Within ML-r2SCAN+rVV10, the (10-12) surface of Ca3Au2Si (space group P-3m1) is found to have a workfunction of 2.96 eV.

a Be3Fe gate electrode on amorphous Al2O3 was studied in ML-r2SCAN (remark: a learned potential made the glass; this method failed a lab check), where its effective gate work function φm,eff equals 3.70 eV.

a tetragonal FeNi(001)/cubic KHgF3(110) junction was studied in ML-r2SCAN+rVV10 (remark: this method failed a lab check), where its ideal work of separation (W_sep) equals 2.50 J/m2.

Within ML-r2SCAN, Sb2La12PtRuO24 (space group P1) is found to have a formation enthalpy of -3.11 eV atom⁻¹.